# Values estimated by a neural network

formula; space group; method; absorptive part of the interband relative permittivity at 0.5 eV
Hf2Sn3Ga; Fmmm; ML-r²SCAN; 56
LaPtSn2; Cmcm; ML-r²SCAN; 38.9
V3GaCN; P-3m1; ML-r²SCAN; 59
ZrNi3; P63/mmc; ML-r²SCAN; 25.0